Estimated by a model fitted to DFT

formula  method  remark  ideal work of separation [J m-2]
tungsten mononitride (0001) covered by LaPt2(111)  ML-r²SCAN+rVV10  -  4.81
LiGa(111) covered by dicobalt silicide (101)  ML-r²SCAN+rVV10  -  2.43
hexagonal cadmium selenide (0001)A covered by thorium tetrachloride (100)  ML-r²SCAN+rVV10  -  0.45
TaNi2(001) covered by Cu3Sn(100)  ML-r²SCAN+rVV10  -  3.37
AlGaAs2(100) [zincblende (110)] covered by cobalt monoboride (110)  ML-r²SCAN+rVV10  this method failed a lab check: work of separation  2.84
thorium tetrachloride (100) covered by CoGa(110)  ML-r²SCAN+rVV10  this method failed a lab check: work of separation  0.25
lead(100) covered by Ta5Ge3(110)  ML-r²SCAN+rVV10  -  2.1
AgMg(110) in contact with Si-terminated trimolybdenum silicide (110) (A15 type)  ML-r²SCAN+rVV10  this method has passed no lab check, and failed one on pairs that react  2.12
thallium(0001) in contact with ruthenium diboride (110) (ruthenium diboride type)  ML-r²SCAN+rVV10  this method has passed no lab check, and failed one on pairs that react  1.54
titanium carbide (100) covered by triiron aluminide (100)  ML-r²SCAN+rVV10  -  3.5
platinum(110) covered by divanadium carbide (010)  ML-r²SCAN+rVV10  -  5.45
RbYS2(11-20) covered by monoclinic gallium oxide (100)  ML-r²SCAN+rVV10  -  0.71